Properties predicted by machine learning for materials that may not exist (not first-principles results):

Q: What does ML-HSE06 give for amorphous As61Al39 oxide (remark: a learned potential made the glass)?
A: The predicted band gap Eg including band-tail states is 4.73 eV.

Task: estimate the ML-r²SCAN result for melt-quenched amorphous Si₀.₅₁Mg₀.₃₈Sr₀.₁₁O₁.₅₁ (remark: a learned potential made the glass).
Answer: predicted band gap Eg including band-tail states 4.31 eV

Q: What does ML-r2SCAN+D3 give for melt-quenched amorphous Ge₀.₂₈Si₀.₀₆Te₀.₄₈Se₀.₁₈ (remark: a learned potential made the glass)?
A: The predicted band gap (tail states excluded) is 1.08 eV.

Q: What does ML-r²SCAN give for amorphous (Al2O3)0.302(SiO2)0.443(TiO2)0.215(La2O3)0.04 (remark: a learned potential made the glass)?
A: The predicted band gap Eg including band-tail states is 3.19 eV.

Task: estimate the ML-r²SCAN result for melt-quenched amorphous titanium silicon tantalum oxynitride (Si/(Ti+Si+Ta) = 0.34, Ta/(Ti+Si+Ta) = 0.11, N/(N+O) = 0.06) (remark: a learned potential made the glass).
Answer: predicted band gap Eg including band-tail states 2.66 eV

Task: estimate the ML-HSE06 result for melt-quenched amorphous Si₀.₃₆Sb₀.₀₉Se₀.₅S₀.₀₅ (remark: a learned potential made the glass).
Answer: predicted band gap (tail states excluded) 2.44 eV

Task: estimate the ML-HSE06 result for melt-quenched amorphous strontium silicon oxynitride (Si/(Sr+Si) = 0.34, N/(N+O) = 0.22) (remark: a learned potential made the glass).
Answer: predicted band gap Eg including band-tail states 3.29 eV

Q: What does ML-r²SCAN give for amorphous Sb55Mg45 oxide (remark: a learned potential made the glass)?
A: The predicted band gap Eg including band-tail states is 2.82 eV.

Q: What does ML-r²SCAN give for melt-quenched amorphous Ge₀.₈Sc₀.₂O₁.₉ (remark: a learned potential made the glass)?
A: The predicted band gap Eg including band-tail states is 3.65 eV.

Q: What does ML-HSE06 give for melt-quenched amorphous silicon magnesium yttrium oxynitride (Mg/(Si+Mg+Y) = 0.29, Y/(Si+Mg+Y) = 0.12, N/(N+O) = 0.36) (remark: a learned potential made the glass)?
A: The predicted band gap Eg including band-tail states is 4.36 eV.

Q: What does ML-r²SCAN give for melt-quenched amorphous Mg₀.₄₅Al₀.₄₂Ge₀.₁₃O₁.₃₄ (remark: a learned potential made the glass)?
A: The predicted band gap Eg including band-tail states is 3.64 eV.

Task: estimate the ML-HSE06 result for amorphous Sb46Sc27Mg27 oxide (remark: a learned potential made the glass).
Answer: predicted band gap Eg including band-tail states 4.17 eV

Task: estimate the ML-r2SCAN+D3 result for melt-quenched amorphous Ge₀.₂₁Si₀.₁₉Sb₀.₁₃S₀.₄₇ (remark: a learned potential made the glass).
Answer: predicted band gap (tail states excluded) 1.71 eV

Task: estimate the ML-r²SCAN result for melt-quenched amorphous silicon lanthanum yttrium oxynitride (La/(Si+La+Y) = 0.28, Y/(Si+La+Y) = 0.06, N/(N+O) = 0.11) (remark: a learned potential made the glass).
Answer: predicted band gap Eg including band-tail states 3.82 eV

Task: estimate the ML-HSE06 result for melt-quenched amorphous Ga₀.₂₉Ge₀.₃₆Te₀.₃₅ (remark: a learned potential made the glass).
Answer: predicted band gap (tail states excluded) 1.60 eV

Q: What does ML-r2SCAN+D3 give for melt-quenched amorphous Ge₀.₃₂As₀.₀₉Se₀.₅₉ (remark: a learned potential made the glass)?
A: The predicted band gap (tail states excluded) is 1.59 eV.

Q: What does ML-HSE06 give for melt-quenched amorphous Ga₀.₁₂Si₀.₀₈Sb₀.₁₄Te₀.₅₆Se₀.₁ (remark: a learned potential made the glass)?
A: The predicted band gap (tail states excluded) is 1.52 eV.

Task: estimate the ML-r²SCAN result for melt-quenched amorphous scandium silicon oxynitride (Si/(Sc+Si) = 0.39, N/(N+O) = 0.28) (remark: a learned potential made the glass).
Answer: predicted band gap Eg including band-tail states 3.17 eV

Q: What does ML-r²SCAN give for melt-quenched amorphous Si₀.₅₈Mg₀.₂₈Sc₀.₁₄O₁.₆₅ (remark: a learned potential made the glass)?
A: The predicted band gap Eg including band-tail states is 4.34 eV.

Task: estimate the ML-r2SCAN+D3 result for amorphous Si22Sb12Se66 (remark: a learned potential made the glass).
Answer: predicted band gap (tail states excluded) 2.06 eV

Task: estimate the ML-HSE06 result for melt-quenched amorphous germanium titanium oxynitride (Ti/(Ge+Ti) = 0.19, N/(N+O) = 0.23) (remark: a learned potential made the glass).
Answer: predicted band gap Eg including band-tail states 3.35 eV

Task: estimate the ML-HSE06 result for melt-quenched amorphous Ti₀.₅₅Ta₀.₂₇Si₀.₁₈O₂.₁₄ (remark: a learned potential made the glass).
Answer: predicted band gap Eg including band-tail states 4.17 eV

Q: What does ML-r²SCAN give for amorphous Ta45Si41Mg14 oxynitride with 13% N (remark: a learned potential made the glass)?
A: The predicted band gap Eg including band-tail states is 3.04 eV.

Q: What does ML-r2SCAN+D3 give for melt-quenched amorphous Ge₀.₁₃As₀.₂₃Sb₀.₂₅Te₀.₂₃S₀.₁₆ (remark: a learned potential made the glass)?
A: The predicted band gap (tail states excluded) is 1.14 eV.

Task: estimate the ML-HSE06 result for melt-quenched amorphous As₀.₄₆Te₀.₅₄ (remark: a learned potential made the glass).
Answer: predicted band gap (tail states excluded) 1.32 eV

Task: estimate the ML-r2SCAN+D3 result for melt-quenched amorphous Ge₀.₀₈Si₀.₀₆S₀.₈₆ (remark: a learned potential made the glass).
Answer: predicted band gap (tail states excluded) 2.52 eV

Q: What does ML-r2SCAN+D3 give for melt-quenched amorphous Sb₀.₄₇Te₀.₂Se₀.₃₃ (remark: a learned potential made the glass)?
A: The predicted band gap (tail states excluded) is 1.13 eV.

Task: estimate the ML-HSE06 result for melt-quenched amorphous Ge₀.₂₃Si₀.₁₆Te₀.₂₆S₀.₃₅ (remark: a learned potential made the glass).
Answer: predicted band gap (tail states excluded) 2.01 eV

Task: estimate the ML-HSE06 result for melt-quenched amorphous aluminum silicon oxynitride (Si/(Al+Si) = 0.37, N/(N+O) = 0.4) (remark: a learned potential made the glass).
Answer: predicted band gap Eg including band-tail states 4.16 eV

Task: estimate the ML-HSE06 result for amorphous As51Ta42Y7 oxynitride with 18% N (remark: a learned potential made the glass).
Answer: predicted band gap Eg including band-tail states 3.54 eV

Q: What does ML-r2SCAN+D3 give for melt-quenched amorphous Ge₀.₃₈Sb₀.₃₅Te₀.₂₇ (remark: a learned potential made the glass)?
A: The predicted band gap (tail states excluded) is 0.97 eV.

Q: What does ML-r²SCAN give for melt-quenched amorphous silicon strontium titanium oxynitride (Sr/(Si+Sr+Ti) = 0.31, Ti/(Si+Sr+Ti) = 0.3, N/(N+O) = 0.23) (remark: a learned potential made the glass)?
A: The predicted band gap Eg including band-tail states is 2.54 eV.